Rough figures, taken from calculations and perturbed at random.

Within the approximate r²SCAN approximation, the transition level above valence band (-2/-4) for a Ge–vacancy defect pair (Ge_{Si}–V_{Si}) in β-Si3N4 (remark: Ge_Si–v_Si(-4) may not be converged; Ge_Si–v_Si can rearrange into a lower defect) takes the value about 2.2 eV.
For Al0.25Ga0.75As0.8125P0.1875/GaAs, coherently strained to (110)-oriented GaAs, the electron barrier from the first layer into the second expected from approximate HSE06 with spin–orbit coupling is about -0.50 eV.
Within approximate r²SCAN+rVV10 with HSE06 band edges, the valence offset (film less substrate) for F-43m ZnTe(110) on P-4m2 AlGaAs2(001) [zincblende (100)] comes to 0.11 eV.
For amorphous HfO2 with a largely disordered LuRu metal gate, with 2 interfacial O atoms per nm² (remark: a learned potential made the glass), the unrelaxed work of separation expected from approximate r²SCAN is about 4.67 J/m².
The table lists the approximate r²SCAN+rVV10 with HSE06 band edges electron barrier from the lower sheet into the upper for a bilayer with PtSeTe on top of MoxW1−xSe2 (x = 0.5) as about -0.25 eV.
The approximate r²SCAN+rVV10 with HSE06 band edges hole barrier from the lower sheet into the upper for a bilayer with Sb2Te3 on top of PtO2 (remark: this method failed a lab check: barrier for holes) is about -2.3 eV.
In this work, the segregation energy (from the interior of Si) for interstitial hydrogen at the interface of Si0.5Ge0.5 grown on (111)-oriented silicon (sheet concentration of 1.95×10¹⁴ atoms/cm²) (remark: the alloy is an ordered stand-in) at the approximate HSE level is about -0.05 eV.
For the Se-on-As substitutional defect at the interface of Al0.5Ga0.5As on (001)-oriented GaAs (sheet concentration of 0.78×10¹⁴ atoms/cm²), the segregation energy (from the interior of GaAs) at the approximate r²SCAN level of theory is about -0.06 eV.
The short answer is that the approximate r²SCAN vacancy formation energy for Zn migration by the vacancy mechanism in Ir (Fm-3m, fcc, on Ir's site, paired with a vacancy of Ir) is about 2.2 eV.
Question: For a Si–O defect pair (Si_{In}–O_{i}) in bixbyite In2O3, what is the transition level above valence band (+3/+2) in approximate HSE? Answer: about 0.29 eV.
Property: binding energy (positive if they attract) (C_O(-2) + Y_Al(0) → C_O–Y_Al(-2)); system: a C–Y defect pair (C_{O}–Y_{Al}) in corundum (Al2O3) (remark: C_O–Y_Al(-2) has rearranged away from the named sites); approximate HSE value: 0.3 eV.
In approximate HSE, the binding energy (positive if they attract) (between neutral defects) associated with an Al–Ca defect pair (Al_{Ga}–Ca_{Ga}) in wurtzite GaN (P63mc) is 0.16 eV.
Note that the approximate r²SCAN binding energy (positive if they attract) (Hf_In(+1) + Zn_Ga(0) → Hf_In–Zn_Ga(+1)) for a Hf–Zn defect pair (Hf_{In}–Zn_{Ga}) in InGaZnO4 (P2/m, compositionally ordered alloy) is about -0.2 eV.
